Values estimated by a neural network for materials that may not exist (not first-principles results).

With ML-DFT-r2SCAN, we obtain for the Rh–Co antisite pair in Ba2BiCo4Rh3 [P-4m2] (charge: 0) an energy cost of swapping two nearby atoms of -0.09 eV.
With ML-DFT-r2SCAN, we obtain for Sm and Te on each other's sites in Sm2O2Te [I4/mmm] (charge: 0) an energy cost of swapping two nearby atoms of 10.82 eV.
Calculations on the Ir–Co antisite pair in Co3IrO6 [R-3] (charge: 0) with ML-DFT-r2SCAN yield an energy cost of swapping two nearby atoms of 0.65 eV.
Calculations on the Mo–La antisite pair in La2MoO6 [C2/c] (charge: 0) with ML-DFT-r2SCAN yield an energy cost of swapping two nearby atoms of 3.55 eV.